Estimates for ideal, clean interfaces

ML-estimated r2SCAN+rVV10 run on Ag (111) (Fm-3m)/Ti9Se2 (010) (Pbam) stack finished: interface separation energy = 1.82 J/m²
ML-estimated r2SCAN+rVV10 run on Pm-3m PdCu3(100) on I41/a SrMoO4(001) (remark: this method failed a lab check: work of separation) finished: interface separation energy = 0.9 J/m²
ML-estimated r2SCAN+rVV10 run on AuSn4 (110) (Ccce)/Ge (110) (Fd-3m) stack (remark: this method failed a lab check: work of separation) finished: interface separation energy = 1.43 J/m²
ML-estimated r2SCAN+rVV10 run on Rh (111) (Fm-3m)/CoGa (111) (Pm-3m) stack finished: interface separation energy = 4.34 J/m²
ML-estimated r2SCAN+rVV10 run on Fdd2 PdF4(010) on P63/mmc WS2(0001) finished: interface separation energy = 0.79 J/m²
ML-estimated r2SCAN+rVV10 run on I41/a SrMoO4(001) on Aem2 Bi2TeO5(100) finished: interface separation energy = 0.58 J/m²
ML-estimated r2SCAN+rVV10 run on Y2C (10-14) (R-3m)/TiO (201) (C2/m) stack finished: interface separation energy = 2.05 J/m²
ML-estimated r2SCAN+rVV10 run on NdPt2 (110) (Fd-3m)/CdTe (110) (F-43m) stack (remark: this method failed a lab check: work of separation) finished: interface separation energy = 1.4 J/m²
ML-estimated r2SCAN+rVV10 run on Cd (0001)/V2O5 (001) (remark: this method failed a lab check: a work of adhesion's change between two substrates) finished: work of interfacial separation per unit area = 0.63 J/m²
ML-estimated r2SCAN+rVV10 run on Pnma IrGe(101) on Fm-3m Cu(100) finished: interface separation energy = 3.01 J/m²
ML-estimated r2SCAN+rVV10 run on NbTe2 (10-1) (C2/m)/La10Si8O3 (10-10) (P6/mmm) stack finished: interface separation energy = 1.09 J/m²
ML-estimated r2SCAN+rVV10 run on PtSn (10-10) (P63/mmc)/GaN (11-20) (P63mc) stack (remark: this method failed a lab check: work of separation) finished: interface separation energy = 1.41 J/m²